Values estimated by a neural network for possibly hypothetical materials (not first-principles results).

ML-r²SCAN gives amorphous Zr52Sn31Mg17 oxide (remark: a learned potential made the glass) a static dielectric constant of 18.4.
ML-r²SCAN predicts that amorphous (HfO2)0.82(ZrO2)0.08(SiO2)0.05(TiO2)0.05 (remark: a learned potential made the glass) has a static dielectric constant of 18.9.
ML-r²SCAN predicts that amorphous Pb26C6N9H59 (ρ = 2.335 g/cm³) (remark: a learned potential made the glass) has a static dielectric constant of 17.9.
ML-r²SCAN gives amorphous Ga0.57Zr0.24Al0.19O0.587N0.689 (remark: a learned potential made the glass) a static dielectric constant of 16.2.
ML-r²SCAN predicts that amorphous Hf61Al20Y19 oxide (remark: a learned potential made the glass) has a static dielectric constant of 17.3.
ML-r²SCAN gives amorphous Al0.63Si0.37O1.491N0.13 (remark: a learned potential made the glass) a static dielectric constant of 7.02.
ML-r²SCAN predicts that amorphous Ga18Si44Te25Se13 (remark: a learned potential made the glass) has a static dielectric constant of 13.9.
ML-r²SCAN predicts that amorphous (Ga2O3)0.59(TiO2)0.291(La2O3)0.12 (remark: a learned potential made the glass) has a static dielectric constant of 15.3.
ML-r²SCAN gives amorphous Ge26Sb16Se58 (remark: a learned potential made the glass) a static dielectric constant of 17.5.
ML-r²SCAN predicts that amorphous (Ta2O5)0.95(Ga2O3)0.05 (remark: a learned potential made the glass) has a static dielectric constant of 18.3.
ML-r²SCAN gives amorphous Ta55Y45 oxide (remark: a learned potential made the glass) a static dielectric constant of 19.2.
ML-r²SCAN gives amorphous (ZnO)0.715(GeO2)0.249(In2O3)0.036 (remark: a learned potential made the glass) a static dielectric constant of 11.8.
ML-r²SCAN predicts that amorphous Si88Mg9B3 oxynitride with 18% N (remark: a learned potential made the glass) has a static dielectric constant of 5.04.
ML-r²SCAN predicts that amorphous (Sc2O3)0.661(Ta2O5)0.125(SiO2)0.214 (remark: a learned potential made the glass) has a static dielectric constant of 17.9.
ML-r²SCAN gives amorphous Ba60Zr29Si11 oxide (remark: a learned potential made the glass) a static dielectric constant of 16.1.
ML-r²SCAN gives amorphous (GeO2)0.51(BaO)0.49 (remark: a learned potential made the glass) a static dielectric constant of 11.8.